Machine-learning estimates, not calculations

rock-salt TbAs(100) deposited on rock-salt LiF(100)
functional: ML-predicted r2SCAN+rVV10
remark: this method failed a lab check: work of separation
work of separation: 0.52 J/m²

cubic YMg(110) deposited on rhombohedral AgScO₂(011̄2)
functional: ML-predicted r2SCAN+rVV10
remark: this method failed a lab check: work of separation
work of separation: 2.48 J/m²

cubic Ba₃SnO(110) deposited on α-SrTa₂O₆(100)
functional: ML-predicted r2SCAN+rVV10
remark: this method failed a lab check: work of separation
work of separation: 1.21 J/m²

cubic RuGe(100) deposited on tetragonal SnO₂(100)
functional: ML-predicted r2SCAN+rVV10
work of separation: 1.47 J/m²